Neural-network predictions for materials that may not exist.

1. ordered SrTe0.75Se0.25 (space group P2/c): ML-r2SCAN and r2SCAN+rVV10 ε(0) 10.5
2. AgCdZrTaO6 (space group R3): ML-hybrid DFT (HSE06) ε(0) 43.6
3. AuLiO2 (space group Cmcm): ML-DFT (r2SCAN) ε(0) 8.7
4. scheelite-type ReKO4: ML-DFT (r2SCAN) ε(0) 5.23
5. YFeGd2O6 (space group P2_1/c): ML-hybrid DFT (HSE06) ε(0) 25.7
6. BiLa3O7 (space group P-1): ML-r2SCAN and HSE06 ε(0) 20.9
7. V2NaK3O7 (space group F-43m): ML-hybrid DFT (HSE06) ε(0) 7.5
8. In2P5 (space group I4/m): ML-r2SCAN and r2SCAN+rVV10 ε(0) 14.7
9. NiKBr3 (space group P6_3cm): ML-r2SCAN+U and HSE06 ε(0) 7.6
10. IrSm2Rb2O7 (space group R-3c): ML-r2SCAN and HSE06 ε(0) 15.0
11. MgBi2O4 (space group I4_1/amd): ML-hybrid DFT (HSE06) ε(0) 20.7
12. Ag5VO4F2 (space group Cmc2_1): ML-DFT (r2SCAN) ε(0) 11.2
13. CuMgSr3SbP2 (space group P2/c): ML-r2SCAN and r2SCAN+rVV10 ε(0) 15.6
14. MgLi2BaGeO4 (space group Fd-3): ML-DFT (r2SCAN) ε(0) 13.2
15. UCeCsO6 (space group R-3): ML-r2SCAN+U and HSE06 ε(0) 12.5
16. ZrGd2O5 (space group Cmcm): ML-r2SCAN+U, with HSE06's ε∞ ε(0) 12.6
17. TaLi7O6 (space group R3): ML-r2SCANh ε(0) 12.3
18. MnSnP2O8 (space group C2/m): ML-r2SCAN+U, with HSE06's ε∞ ε(0) 8.0
19. In3Mo2S7 (space group Cm): ML-HSEsol ε(0) 14.8
20. ZnMg3Ca8O12 (space group P-3m1): ML-DFT (r2SCAN) ε(0) 18.6
21. AlV7O16 (space group C2/c): ML-r2SCAN+U and HSE06 ε(0) 21.6
22. CsLiTiSnS4 (space group C2/c): ML-r2SCAN and r2SCAN+rVV10 ε(0) 22.3
23. Cu3VF6 (space group Cmc21): ML-r2SCAN, with HSE06's ε∞ ε(0) 9.2
24. NaTaUO6 (space group R3): ML-DFT (r2SCAN) ε(0) 25.8
25. N2H8SO4 (space group P-1): ML-r2SCAN and r2SCAN+rVV10 ε(0) 5.01
26. C8H20Cl2CoN4O4 (space group P-1): ML-r2SCAN0 ε(0) 3.99
27. Cu2HgSiSe3S (space group Cm): ML-DFT (r2SCAN) ε(0) 15.6
28. Rb3Cd(PO3)I4 (space group Pnma): ML-r2SCAN+U and HSE06 ε(0) 6.36
29. MoCrZn2Ba4O12 (space group P2_1/c): ML-r2SCAN+U and HSE06 ε(0) 30.2
30. antiperovskite Li3OCl: ML-DFT (r2SCAN) ε(0) 11.7
31. In5Cr5Ge2Te2S8 (space group P1): ML-r2SCAN and r2SCAN+rVV10 ε(0) 20.7
32. Li3VO4 (space group I-42m): ML-DFT (r2SCAN) ε(0) 6.6